All results below come from a machine-learned surrogate that estimates what the named method would give; none is a calculation or measurement. Some random noise has been added.

For Be at a site normally held by Si at the junction of Nb3Ir (relaxed from COD 4124664) and Si(111) (remark: an idealized interface), we find the estimated r2SCAN interface segregation energy (referenced to the dopant inside the semiconductor, negative if the best interface site attracts it) to be -2.2 eV.
This section concerns the Pb (fcc)/Si(110) heterointerface hosting C on a host lattice site (remark: an idealized interface), whose interfacial segregation energy in estimated r2SCAN is -0.6 eV.
The estimated r2SCAN prediction for the minimum segregation energy (interface minus semiconductor interior, at the most favourable site) of a substitutional S atom at the Si(001) face beneath a layer of amorphous Zr0.9Y0.1O1.95 (remark: an idealized interface; a learned potential made the glass) is -1.1 eV.
Estimated r2SCAN | interstitial Au sitting between the ErAs (rock salt) film and the Ge(110) surface (remark: an idealized interface) | segregation energy | -2.81 eV
Using estimated r2SCAN, we find that the interface segregation energy for C at a site normally held by Ge at the interface of EuSi2 on Ge(110) (remark: an idealized interface) is -2.1 eV.
For one N atom in an interstitial position at the interface of amorphous Zr0.9Y0.1O1.95 on Si(001) (remark: an idealized interface; a learned potential made the glass), the best-site segregation energy at the estimated r2SCAN level of theory is -1.8 eV.
